These calculated values have been blurred a little, so none is exact.

In the approximate r2SCAN (VASP, on a learned potential's structure, grain ang: 15, mesh ang: 45, relaxed ang: 9) description of the rhodium Σ11(113) boundary hosting hydrogen in interstitial void no. 1, the E_seg per defect is -0.3 eV.
We consider vacancy-mediated Mn diffusion on the Au sublattice in fcc Au, for which the approximate r²SCAN diffusion activation energy is 1.15 eV.
Approximate r2SCAN+rVV10 with HSE06 band edges | a film of Ba2BiSbO6 (10-14) on BeSe (110) | barrier height for holes going from Ba2BiSbO6 to BeSe | -0.72 eV
For Ta migration by the interstitial mechanism in HfSiO4 (I41/amd, zircon-type, charge +2, unpaired electrons: 1), we find the approximate HSE06 E_mig along [0 0 1] to be 0.78 eV.
The approximate r²SCAN E_mig along [0 0 1] for Sn migration by the interstitial mechanism in HfO2 (Pca21, polar orthorhombic, charge +4) (remark: r2SCAN's barrier changed by +0.41 eV from the smaller supercell to the larger, so it may not be converged in the cell's size) is about 2.06 eV.
If you need the segregation energy from bulk In0.25Ga0.75N for Be in place of Ga or In at the interface of In0.25Ga0.75N on GaN(0001) (0.95×10¹⁴ per cm²), approximate r²SCAN gives about 0.15 eV.
